Estimates, from a fitted model

Columns: ML-estimated atomic volume [Å³]; ML-estimated heat conductivity [W/(m K)]; ML-estimated enthalpy of formation ΔH_f [eV/atom]; ML-estimated elastic modulus [GPa]; ML-estimated Debye temperature θ_D [kelvin]
Rb2CuI2Br2 = 37.1, 0.59, -1.27, 15, 114
Cu2H4C5SOCl = 12.57, 1.7, -0.17, 22, 253
K3TaO4 = 18.56, 1.7, -2.51, 44, 262
CaPrCo2O6 = 10.65, 4.3, -2.29, 200, 486
C6H16O10P14Sr = 13.67, 2.1, -0.65, 19, 262
MgCrNi2O6 = 10.38, 4.7, -1.84, 170, 540
Ca3LuPt2O9 = 12.11, 3.1, -2.36, 170, 393
LuFeGe2O7 = 12.05, 4.4, -2.36, 160, 451
YGaNi = 18.11, 13, -0.64, 110, 304
Fe2CoIn = 13.46, 18, 0.00, 140, 313
Tb5Ni4V14 = 16.47, 5.5, -0.10, 110, 290
K3Nb2SbS11 = 25.5, 1.0, -0.92, 28, 215
ZnSO3 = 12.98, 2.3, -1.54, 67, 363
MnPb(BO3)2 = 10.99, 3.8, -2.11, 120, 413
Ca3InSb3 = 30.3, 1.3, -0.91, 56, 232
NdSiBr = 25.6, 11, -1.46, 50, 222